* NaH(100) covered by PtGeSe(100): ML-r²SCAN+rVV10 (remark: this method failed a lab check) work of separation 0.69 J/m²
* Ca2Pd2Pb (Fdd2): ML-r2SCAN meta-GGA predicted band gap 0.00 eV